Machine-learning estimates, not calculations

Within ML-estimated r2SCAN+rVV10, NiB(111) [Cmcm] on top of MgAg(100) [Pm-3m] is found to have an ideal work of separation (W_sep) of 2.46 J m⁻².
Within ML-estimated r2SCAN+rVV10, W(100) [Im-3m] on top of TiSi2(010) [Fddd] is found to have an ideal work of separation (W_sep) of 4.86 J m⁻².
Within ML-estimated r2SCAN+rVV10, In(101) on Si-ended Mo5Si3(110) (W5Si3 structure) (remark: this method has passed no lab check, and failed one on pairs that react) is found to have a separation work of 1.47 J m⁻².
BaSiO3(001) [P2_12_12_1] on top of NaRhO2(0001) [R-3m] was studied in ML-estimated r2SCAN+rVV10, where its ideal work of separation (W_sep) equals 1.01 J m⁻².
VB(010) [Cmcm] on top of ZnS(110) [F-43m] was studied in ML-estimated r2SCAN+rVV10 (remark: this method failed a lab check: work of separation), where its ideal work of separation (W_sep) equals 2.06 J m⁻².
Within ML-estimated r2SCAN+rVV10, I4/mmm In(001) on P63/mmc WSe2(0001) (remark: this method failed a lab check: work of separation) is found to have an ideal work of separation (W_sep) of 0.38 J m⁻².
Ge(100) [Fd-3m] on top of MoS2(0001) [P6_3/mmc] was studied in ML-estimated r2SCAN+rVV10, where its ideal work of separation (W_sep) equals 0.45 J m⁻².
PrMg2(110) [Fd-3m] on top of CuInTe2(110) [I-42d] was studied in ML-estimated r2SCAN+rVV10 (remark: this method failed a lab check: work of separation), where its ideal work of separation (W_sep) equals 1.87 J m⁻².
Pm-3m ZrRu(111) on P63/mmc NbSe2(0001) was studied in ML-estimated r2SCAN+rVV10, where its ideal work of separation (W_sep) equals 2.53 J m⁻².
P-6m2 WC(10-10) on I4/m Ti5Se4(100) was studied in ML-estimated r2SCAN+rVV10, where its ideal work of separation (W_sep) equals 1.31 J m⁻².
Within ML-estimated r2SCAN+rVV10, GaPO4(0001) [P3_121] on top of Na3P(10-10) [P6_3/mmc] is found to have an ideal work of separation (W_sep) of 2.65 J m⁻².
Within ML-estimated r2SCAN+rVV10, ZrB12(111) [Fm-3m] on top of Na3Sb(0001) [P6_3/mmc] (remark: this method failed a lab check: work of separation) is found to have an ideal work of separation (W_sep) of 1.21 J m⁻².
Hf(0001)/AlPO4(10−12) was studied in ML-estimated r2SCAN+rVV10 (remark: this method failed a lab check: a work of adhesion's change between two substrates), where its separation work equals 1.92 J m⁻².
P63/mmc C(0001) on P-3m1 Li2CeP2(0001) was studied in ML-estimated r2SCAN+rVV10 (remark: this method failed a lab check: work of separation), where its ideal work of separation (W_sep) equals 0.31 J m⁻².
Ga(010)/Si-terminated La2SiO5(010) was studied in ML-estimated r2SCAN+rVV10 (remark: this method failed a lab check: a work of adhesion's change between two substrates), where its separation work equals 0.79 J m⁻².
Within ML-estimated r2SCAN+rVV10, Ir2P(111) [Fm-3m] on top of TiSb2(101) [I4/mcm] is found to have an ideal work of separation (W_sep) of 2.7 J m⁻².